Estimated by a model fitted to DFT

crystal & theory & interface separation energy [J m-2] \\
\hline
cubic TiW(110) [bcc (110)] with a L12 VIr$_3$(110) overlayer & estimated r2SCAN+rVV10 & 5.8 \\